formula	theory	remark	Φ_Bn [eV]
P63/mmc Na3As(0001) contacted by Fm-3m NbN(100)	ML-r²SCAN+rVV10 with HSE06 band edges	this method failed a lab check	-0.1